# Output of a DFT surrogate for real and hypothetical materials (not simulated directly)

## Sr(SThN)2 (No. 15)
ML-HSE06 hybrid DFT results
ΔHf: -2.0 eV atom⁻¹

## IrO2 on β-Ga2O3 (001)
ML-r2SCAN meta-GGA results
γ_int: 1.7 J/m2

## Sr3Hf/amorphous HfSiO4
ML-r2SCAN meta-GGA results
remark: a learned potential made the glass; this method failed a lab check
effective workfunction Φ_eff: 3.6 eV

## RbNaMnBr4 (No. 11)
ML-HSE06 hybrid DFT results
electronic part of the relative permittivity (εel): 2.8

## Sc2RhAs (Pmc21), (102) surface
an ML model of the study of adsorption in HSE06+D4 (starting from r²SCAN's structures) results
ΔE_H* (HSE06+D4): -1.2 eV

## Pt3Be/amorphous HfO2, interfacial oxygen 4.5 nm⁻²
ML-r2SCAN meta-GGA results
remark: a learned potential made the glass; this method failed a lab check
effective workfunction Φ_eff: 5.6 eV

## LaAlZn2InGaS8 (No. 82)
ML-r2SCAN meta-GGA results
shear modulus G: 26 GPa

## Ir2Be2Ga (R-3m), (0001) surface
ML-RPBE results
O adsorption energy (RPBE): 0.3 eV